tetragonal InS [#140] | ML-r2SCAN+rVV10 | estimated E<sub>g</sub> 0.26 eV